Output of a DFT surrogate for possibly hypothetical materials (not simulated directly)

silver indium diselenide (AgInSe2) [No. 122], Yb incorporated on the Ag sublattice (YbAg), growth conditions giving the lowest defect formation energy | ML-r2SCAN+rVV10 with HSE06 band edges (remark: further charges may be stable) | formation energy with Fermi level in mid gap 0.75 eV
RbBSe3 [No. 14], N incorporated on the Se sublattice (NSe), growth conditions giving the lowest defect formation energy | ML-r2SCAN+rVV10 with HSE06 band edges (remark: further charges may be stable) | formation energy with Fermi level in mid gap 2.58 eV
mercuric telluride (HgTe) [No. 154], La incorporated on the Hg sublattice (LaHg), growth conditions giving the lowest defect formation energy | ML-r2SCAN+rVV10 with HSE06 band edges (remark: further charges may be stable) | formation energy with Fermi level in mid gap 1.08 eV
Sr2RhTaO6 [I4/m], Li on Rh's site, in the growth that favours it most | ML-r2SCAN with HSE06 band edges (remark: further charges may be stable) | formation energy with Fermi level in mid gap -0.20 eV
Al2Si2O7 [No. 14], native O interstitial (O_i), growth conditions giving the lowest defect formation energy | ML-r2SCAN with HSE06 band edges (remark: further charges may be stable) | formation energy with Fermi level in mid gap 2.59 eV
scandium mononitride (ScN) [No. 225], P incorporated on the N sublattice (PN), growth conditions giving the lowest defect formation energy | ML-r2SCAN with HSE06 band edges (remark: further charges may be stable) | formation energy with Fermi level in mid gap 2.86 eV
SrO [F-43m], La on Sr's site | an ML model of the study of a defect (r2SCAN, against HSE06's band edges) (remark: further charges may be stable) | defect's formation energy in mid-gap, under the growth that favours it -1.22 eV
hafnium tin oxide Hf2SnO5 [No. 14], Nb incorporated on the Hf sublattice (NbHf) | an ML model of the study of a defect (r2SCAN+rVV10, against HSE06's band edges) (remark: further charges may be stable) | defect's formation energy in mid-gap, under the growth that favours it 1.11 eV
BOF [R-3m], O vacancy, in the growth that favours it most | ML-r2SCAN with HSE06 band edges (remark: further charges may be stable) | formation energy with Fermi level in mid gap 2.09 eV
B3O3N [No. 166], B vacancy defect (VB), growth conditions giving the lowest defect formation energy | ML-r2SCAN with HSE06 band edges (remark: further charges may be stable) | formation energy with Fermi level in mid gap 5.37 eV
ordered Ga1.5Al0.5O3 [No. 2], F incorporated on the O sublattice (FO), growth conditions giving the lowest defect formation energy | ML-r2SCAN with HSE06 band edges (remark: further charges may be stable) | formation energy with Fermi level in mid gap -0.45 eV
Be2ZrSiAs4 [I-4], Bi on As's site | an ML model of the study of a defect (r2SCAN, against HSE06's band edges) (remark: further charges may be stable) | defect's formation energy in mid-gap, under the growth that favours it 1.13 eV
thallium scandium oxide TlSc3O6 [No. 33], native Tl interstitial (Tl_i), growth conditions giving the lowest defect formation energy | ML-r2SCAN with HSE06 band edges (remark: further charges may be stable) | formation energy with Fermi level in mid gap 3.37 eV
lithium indium sulfide Li5InS4 [No. 11], Cl incorporated on the S sublattice (ClS), growth conditions giving the lowest defect formation energy | ML-r2SCAN with HSE06 band edges (remark: further charges may be stable) | formation energy with Fermi level in mid gap 0.63 eV
AlNb3(PO4)6 [No. 146], interstitial Se (Se_i) | an ML model of the study of a defect (r2SCAN, against HSE06's band edges) (remark: further charges may be stable) | defect's formation energy in mid-gap, under the growth that favours it 1.55 eV
Cd7ZnTe8 [F-43m], interstitial H | an ML model of the study of a defect (r2SCAN+rVV10, against HSE06's band edges) (remark: further charges may be stable) | defect's formation energy in mid-gap, under the growth that favours it 1.92 eV